| crystal | symmetry | system | functional | defect formation energy [eV] |
|---|---|---|---|---|
| triclinic C14H10CdN6S2 | P-1 | neutral C vacancy, carbon-rich environment | ML-r2SCAN+rVV10 | 0.21 |
| PtCu2Be6 | Imma | neutral Be vacancy, Be-rich | ML-r2SCAN+rVV10 | 1.13 |
| monoclinic MnNaO4V | C2/c | neutral O vacancy, oxygen-rich environment | ML-r2SCAN | 5.02 |
| GaCd3 | P63/mmc | neutral Cd vacancy, Cd-rich | ML-r2SCAN | 0.15 |